* Mn3Pt in I4/mmm: ML-DFT-r2SCAN lowest plasmon 13 eV
* La6Dy5Mg in Cmmm: ML-DFT-r2SCAN lowest plasmon 11 eV
* Tb2RhGa in P63/mmc: ML-DFT-r2SCAN lowest plasmon 13 eV
* Ir5Ge2Te2 in Cmce: ML-DFT-r2SCAN lowest plasmon 21 eV